Machine-learning estimates, not calculations

ML-predicted hybrid DFT (HSE06) run on InGaZnO₄ (indium gallium zinc oxide) (P2/m), defect pair of a vanadium interstitial defect and a germanium-for-indium substitution, modeled as an ordered alloy (remark: shallow levels aren't counted) finished: (3+/2+) defect level above the top of the valence band = 2.07 eV
estimated HSE06 run on diamond, complex of Ge on the C site and the C vacancy (remark: shallow levels aren't counted) finished: transition level for +1/0 relative to the VBM = 0.3 eV
ML-estimated HSE06 run on tetragonal SrTiO3, Fe_Ti-Cr_i complex (remark: shallow levels aren't counted) finished: +1/0 charge-state transition energy above the VBM = 2.05 eV
surrogate HSE06 run on bixbyite In2O3, complex of a single N atom replacing O and Ca substituting for In at nearest-neighbour separation (remark: shallow levels aren't counted) finished: +3/+2 charge-state transition energy above the VBM = 1.23 eV
ML-estimated HSE06 run on quartz (SiO2) (P3221), substitutional N on the O site adjacent to interstitial C (remark: shallow levels aren't counted) finished: -1/-3 level, VBM-referenced = 6.99 eV
estimated HSE06 run on rock-salt MgO, nearest-neighbor pair of the magnesium vacancy and hafnium at a magnesium site (remark: shallow levels aren't counted) finished: transition level for -1/-2 relative to the VBM = 6.52 eV
surrogate HSE06 run on alpha-quartz GeO2, first-neighbour pair formed by I at a site normally held by O and the Ge monovacancy (remark: shallow levels aren't counted) finished: (0/-1) level measured from the valence band maximum = 4.02 eV
estimated HSE06 run on polar orthorhombic HfO2, substitutional silver on the hafnium sublattice next to iron on the hafnium site (remark: shallow levels aren't counted) finished: +2/+1 level, VBM-referenced = 0.39 eV
ML-HSE06 run on wurtzite ZnO, vacancy left by a missing Zn atom paired with P at a site normally held by O at nearest-neighbour distance (remark: shallow levels aren't counted) finished: transition level above valence band (+3/+2) = 1.08 eV
ML-estimated HSE06 run on zinc-blende SiGe (F-43m), Ca in place of one Si atom paired with interstitial F, an ordered alloy (remark: shallow levels aren't counted) finished: -1/-2 charge-state transition energy above the VBM = 0.94 eV
ML-predicted HSE06 run on cubic BN, Na on B's site next to interstitial Na (remark: shallow levels aren't counted) finished: 0/-1 level, VBM-referenced = 1.38 eV
surrogate HSE06 run on monoclinic ZrO2 (P21/c), substitutional Hf on the Zr sublattice next to a Na_Zr substitution (remark: shallow levels aren't counted) finished: thermodynamic charge transition level (+1/-1) from the valence band = 0.71 eV
estimated HSE06 run on zinc-blende CdTe, 1NN complex of the Re_Cd substitutional defect with a single Ag atom replacing Cd (remark: shallow levels aren't counted) finished: energy of the 0/-1 transition above the valence band top = 1.5 eV
estimated HSE06 run on zinc-blende GaAs, nearest-neighbour configuration of the Ti_Ga substitutional defect and one N atom in place of a host As atom (remark: shallow levels aren't counted) finished: ε(0/-1) above the valence band maximum = 1.32 eV
ML-predicted HSE06 run on bulk 2H-MoS2, In occupying one Mo site in the first coordination shell of an interstitial F atom (remark: shallow levels aren't counted) finished: -2/-3 level, VBM-referenced = 0.91 eV
estimated HSE06 run on monoclinic Ga2O3, lithium replacing a gallium atom next to a scandium atom occupying a gallium site (remark: shallow levels aren't counted) finished: energy of the 0/-1 transition above the valence band top = 1.37 eV